According to ML-r2SCAN+rVV10 with HSE06 band edges, Rh(001) on TeO2(101) (paratellurite structure) has an electron barrier of 2.00 eV. At the ML-r2SCAN+rVV10 with HSE06 band edges level, a Ni (111)/Ca-terminated CaZrO3 (010) (orthorhombic perovskite type) stack shows an electron barrier of 2.15 eV. At the ML-r2SCAN+rVV10 with HSE06 band edges level, an Al (001)/NaTaO3 (120) (orthorhombic perovskite type) stack shows an electron barrier of -0.17 eV. At the ML-r2SCAN+rVV10 with HSE06 band edges level, Ti(0001) on TiO2(001) (brookite structure) shows an electron barrier of 0.25 eV. According to ML-r2SCAN+rVV10 with HSE06 band edges, Sb(0001) on V2O5(001) (shcherbinaite structure) has an electron barrier of 0.54 eV. According to ML-r2SCAN+rVV10 with HSE06 band edges, a Zn (0001)/SrO (110) (rock salt type) stack has an electron barrier of 1.46 eV. At the ML-r2SCAN+rVV10 with HSE06 band edges level, a Sb (0001)/Zr-terminated SrZrO3 (101) (orthorhombic perovskite type) stack shows an electron barrier of 2.84 eV. At the ML-r2SCAN+rVV10 with HSE06 band edges level, a Co (0001)/Al-terminated LiAlO2 (101) (γ-LiAlO2 type) stack shows an electron barrier of 3.22 eV. According to ML-r2SCAN+rVV10 with HSE06 band edges, a Bi (0001)/CaMoO4 (001) (scheelite type) stack has an electron barrier of 0.66 eV. At the ML-r2SCAN+rVV10 with HSE06 band edges level, a TiAl (101)/HfO2 (111) (baddeleyite structure) stack shows an electron barrier of 1.38 eV. At the ML-r2SCAN+rVV10 with HSE06 band edges level, Pb(111) on LiF(001) (rock salt structure) shows an electron barrier of 6.00 eV. At the ML-r2SCAN+rVV10 with HSE06 band edges level, a CuZn (110)/Li2O (111) (antifluorite type) stack shows an electron barrier of 5.25 eV.